Rough figures, taken from calculations and perturbed at random

Y on Al's site next to interstitial N in wurtzite AlN was studied in approximate HSE06, where its ε(-1/-3) − E_V equals 4.56 eV.

The H interstitial and the In vacancy side by side in InGaZnO4 (P2/m) (an ordered alloy) was studied in approximate HSE06 (remark: the host may rearrange around v_In–H_i(+1); the host may rearrange around v_In(0)), where its binding energy of the complex formed via v_In(0) + H_i(+1) → v_In–H_i(+1) equals 1.69 eV.

Aluminum on the zirconium site next to a N_O substitution in Hf0.5Zr0.5O2 in hafnia's polar orthorhombic form, with Hf and Zr in alternate (001) planes was studied in approximate HSE06 (remark: the host may rearrange around Al_Zr–N_O(+4)), where its thermodynamic charge transition level (+4/+3) from the valence band equals 0.93 eV.

O migration by the interstitial mechanism in SiC (F-43m) (3C, charge 0) was studied in approximate r2SCAN (remark: r2SCAN's barrier changed by +0.33 eV from the smaller supercell to the larger, so it may not be converged in the cell's size), where its activation energy for migration (in all three dimensions) equals 3.17 eV.

A nearest-neighbor pair of Nb on the Hf site and substitutional N on the O sublattice in monoclinic HfO2 was studied in approximate HSE06 (remark: the host may rearrange around N_O–Nb_Hf(+4)), where its transition level above valence band (+5/+4) equals 0.96 eV.

S on O's site next to S on O's site in alpha-quartz SiO2 was studied in approximate HSE06, where its transition level for +2/+1 relative to the VBM equals 1.91 eV.

Within approximate HSE06, S substituting for Si directly beside a single Ge atom replacing Si in silicon is found to have a binding energy when E_F lies at the conduction band's bottom of 0.1 eV.

The Ta-on-W substitution paired with P at a site normally held by Se at nearest-neighbour distance in bulk 2H-WSe2 was studied in approximate HSE06, where its binding energy (positive if they attract) (P_Se(0) + Ta_W(-1) + h⁺ → P_Se–Ta_W(0)) equals -0.15 eV.